Estimated by a model fitted to DFT

Task: estimate the ML-predicted r²SCAN+rVV10 result for KDyS$_2$ (0001) [R$\bar{3}$m] on top of indium vanadate (010) [Cmcm].
Answer: W$_{sep}$ 0.7 J/m2

Q: What does ML-predicted r²SCAN+rVV10 give for SrAg$_5$ (10$\bar{1}$0) [P6/mmm] on top of germanium dioxide (100) [P4$_2$/mnm] (remark: this method failed a lab check: work of separation)?
A: The W$_{sep}$ is 1.4 J/m2.